Q: What does ML-r2SCAN+rVV10 give for C8H7N3O3 [Cc]?
A: The ΔH$_f$ is -0.1 eV per atom.

Q: What does ML-r2SCAN meta-GGA give for monoclinic scandium titanium palladium antimonide (Sc$_2$TiPd$_4$Sb$_4$) [No. 6]?
A: The ΔH$_f$ is -0.8 eV per atom.

Task: estimate the ML-r2SCAN+U result for monoclinic lithium nickel tungsten oxide (LiNiW$_4$O$_{12}$) [No. 8].
Answer: ΔH$_f$ -2.1 eV per atom

Task: estimate the ML-r2SCAN meta-GGA result for orthorhombic Ti$_6$CS$_2$ [No. 18].
Answer: ΔH$_f$ -1.0 eV per atom